Estimates for ideal, clean interfaces

Crystal & Theory & Remark & Work of separation [J/m²] \\
\hline
RbYS2(10-14) on top of NaAlF4(010) & surrogate r²SCAN+rVV10 & - & 0.3 \\
AgMg(110) deposited on Ta-ended ε-Fe2N-structured Ta2N(0001) & surrogate r²SCAN+rVV10 & this method has passed no lab check, and failed one on pairs that react & 3.1 \\
Ba2ZrO4(001) on top of hexagonal CuAlO2(10-10) & surrogate r²SCAN+rVV10 & - & 0.6 \\
LaInO3(001) on top of CuInSe2(110) & surrogate r²SCAN+rVV10 & - & 1.2 \\
CoSn(0001) on top of NdCd(100) & surrogate r²SCAN+rVV10 & - & 3.5 \\
TbAs(100) on top of RbHoO2(10-11) & surrogate r²SCAN+rVV10 & this method failed a lab check: work of separation & 0.4 \\
Mg(0001) on top of PbSe(111) & surrogate r²SCAN+rVV10 & this method failed a lab check: work of separation & 0.4 \\
Si(111) on top of ZnGeAs2(110) & surrogate r²SCAN+rVV10 & - & 1.8 \\
F-43m AlAs(110) on P213 OsSi(110) & surrogate r²SCAN+rVV10 & - & 2 \\
KNdS2(0001) on top of Ac2O3(0001) & surrogate r²SCAN+rVV10 & - & 0.3 \\
cubic SrZrO3(110) on top of ZrS3(001) & surrogate r²SCAN+rVV10 & - & 0.4 \\
Ta2GaC(0001) on top of Cu3Au(111) & surrogate r²SCAN+rVV10 & - & 4.2 \\